Machine-learning estimates, not calculations

{"formula": "ZrAl₃ (001) deposited on MgPd (111)", "xc": "estimated r2SCAN+rVV10", "separation work [J/m²]": 3.25}
{"formula": "I4/mmm HfH2(101) on I-42d MgGeP2(110)", "xc": "estimated r2SCAN+rVV10", "remark": "this method failed a lab check: work of separation", "separation work [J/m²]": 1.58}
{"formula": "TiTc (110) deposited on Os (101̄1)", "xc": "estimated r2SCAN+rVV10", "separation work [J/m²]": 6.13}
{"formula": "Fd-3m ZnAl2O4(110) on Fm-3m MgO(100)", "xc": "estimated r2SCAN+rVV10", "separation work [J/m²]": 1.09}
{"formula": "Ta₂Se₃ (101̄) deposited on Ta₃Al₂C (110)", "xc": "estimated r2SCAN+rVV10", "separation work [J/m²]": 1.74}
{"formula": "Sr₄As₂O (001) deposited on MgO (100)", "xc": "estimated r2SCAN+rVV10", "separation work [J/m²]": 0.46}
{"formula": "HgPo (100) deposited on CaCN₂ (011̄2)", "xc": "estimated r2SCAN+rVV10", "remark": "this method failed a lab check: work of separation", "separation work [J/m²]": 0.31}
{"formula": "Zn(0001) on B-ended Mo2B(001) (CuAl2 structure)", "xc": "estimated r2SCAN+rVV10", "remark": "this method has passed no lab check, and failed one on pairs that react", "ideal work of separation (W_sep) [J/m²]": 2.32}
{"formula": "FeP₂ (010) deposited on CaNb₂O₆ (010)", "xc": "estimated r2SCAN+rVV10", "separation work [J/m²]": 1}
{"formula": "film of Fe (110) on Ti-terminated aluminium diboride-structured TiB₂ (0001)", "xc": "estimated r2SCAN+rVV10", "remark": "this method has passed no lab check, and failed one on pairs that react", "ideal work of separation (W_sep) [J/m²]": 5.2}
{"formula": "HfH₂ (101) deposited on Y₃GaO₆ (110)", "xc": "estimated r2SCAN+rVV10", "remark": "this method failed a lab check: work of separation", "separation work [J/m²]": 1.4}
{"formula": "Au (100) deposited on YSi (001)", "xc": "estimated r2SCAN+rVV10", "separation work [J/m²]": 2.9}
{"formula": "LaRh (010) deposited on ZrN (100)", "xc": "estimated r2SCAN+rVV10", "separation work [J/m²]": 1.6}
{"formula": "CaAg (001) deposited on Pd₃Sn (110)", "xc": "estimated r2SCAN+rVV10", "separation work [J/m²]": 2.85}
{"formula": "HoHg (110) deposited on SnO₂ (110)", "xc": "estimated r2SCAN+rVV10", "remark": "this method failed a lab check: work of separation", "separation work [J/m²]": 2.94}
{"formula": "film of Ce (001) on Si-terminated W5Si3-structured W₅Si₃ (110)", "xc": "estimated r2SCAN+rVV10", "remark": "this method has passed no lab check, and failed one on pairs that react", "ideal work of separation (W_sep) [J/m²]": 2.92}
{"formula": "Cr₃C (011) deposited on Ba₂OTe (001)", "xc": "estimated r2SCAN+rVV10", "remark": "this method failed a lab check: work of separation", "separation work [J/m²]": 1.11}
{"formula": "WP₂ (010) deposited on TiNb₃O₆ (101̄1)", "xc": "estimated r2SCAN+rVV10", "remark": "this method failed a lab check: work of separation", "separation work [J/m²]": 0.85}
{"formula": "TiTe₂ (0001) deposited on Nb₃B₂ (110)", "xc": "estimated r2SCAN+rVV10", "separation work [J/m²]": 1.96}
{"formula": "ScPt₃ (100) deposited on MgIn₂S₄ (100)", "xc": "estimated r2SCAN+rVV10", "remark": "this method failed a lab check: work of separation", "separation work [J/m²]": 1.9}
{"formula": "CdGeAs₂ (101) deposited on As₂Te₃ (201)", "xc": "estimated r2SCAN+rVV10", "separation work [J/m²]": 0.34}
{"formula": "V (100) deposited on Mo₃B₂ (201)", "xc": "estimated r2SCAN+rVV10", "separation work [J/m²]": 4.66}
{"formula": "GeS (001) deposited on ScAuSn (110)", "xc": "estimated r2SCAN+rVV10", "separation work [J/m²]": 1.16}
{"formula": "HfH₂ (101) deposited on Mo₂C (010)", "xc": "estimated r2SCAN+rVV10", "separation work [J/m²]": 3.52}
{"formula": "MnAl (001) deposited on TiO₂ (101) (P4₂/mnm)", "xc": "estimated r2SCAN+rVV10", "remark": "this method failed a lab check: work of separation", "separation work [J/m²]": 1.98}
{"formula": "RuAl (110) deposited on KInTe₂ (110)", "xc": "estimated r2SCAN+rVV10", "remark": "this method failed a lab check: work of separation", "separation work [J/m²]": 1.68}
{"formula": "TiS₃ (001) deposited on hexagonal Si₃N₄ (112̄0)", "xc": "estimated r2SCAN+rVV10", "separation work [J/m²]": 0.92}
{"formula": "P63/mcm Y5Si3(0001) on R-3m Ca2PI(0001)", "xc": "estimated r2SCAN+rVV10", "remark": "this method failed a lab check: work of separation", "separation work [J/m²]": 0.64}
{"formula": "Fm-3m Pb(100) on F-43m InP(110)", "xc": "estimated r2SCAN+rVV10", "remark": "this method failed a lab check: work of separation", "separation work [J/m²]": 0.68}
{"formula": "NbGe₂ (101̄1) deposited on YCu₅ (112̄1)", "xc": "estimated r2SCAN+rVV10", "separation work [J/m²]": 2.92}
{"formula": "CuTe (001) deposited on HoAs (100)", "xc": "estimated r2SCAN+rVV10", "separation work [J/m²]": 0.52}
{"formula": "P63/mmc Ti3SiC2(0001) on Pmn21 AgCu2PS4(010)", "xc": "estimated r2SCAN+rVV10", "remark": "this method failed a lab check: work of separation", "separation work [J/m²]": 3.22}